Neural-network predictions for possibly hypothetical materials:

Task: estimate the ML-r2SCAN result for Mg₁₅Ta₄ (I4̄3d, cubic).
Answer: dielectric loss factor ε″ at 633 nm wavelength 24

Task: estimate the ML-r2SCAN result for Na₄U₃NpN₈ (R3̄m, rhombohedral).
Answer: ionic contribution to the dielectric constant 15

Q: What does ML-r²SCAN+rVV10 with HSE06 band edges give for a P vacancy defect in B₄As₃P (Pmm2, orthorhombic) (in the growth environment that most promotes this defect) (remark: further charges may be stable)?
A: The formation energy in the -1 charge state with the Fermi level at the valence band maximum is 5.5 eV.

Task: estimate the ML-r2SCAN result for SrPr6Ni6Bi3 (Imm2).
Answer: dielectric loss factor ε″ at 633 nm wavelength 18

Q: What does ML-r2SCAN give for YMnAlS4 (Imma)?
A: The polaron binding energy for electrons is 48 meV.

Task: estimate the ML-r²SCAN with HSE06 band edges result for substitutional N on the S site in Sr₃B₂S₆ (C2/c, monoclinic) (in the growth environment that most promotes this defect) (remark: further charges may be stable).
Answer: formation energy in the 0 charge state with the Fermi level at the valence band maximum 3.5 eV

Q: What does ML-r²SCAN+U shifted to the HSE06 gap give for Nd2CoTiO6 (P21/c)?
A: The absorption coefficient at 589 nm from direct transitions is 0 per μm.

Q: What does ML-r2SCAN give for PrPdGe (Pnma, orthorhombic)?
A: The elastic constant C12 is 62 GPa.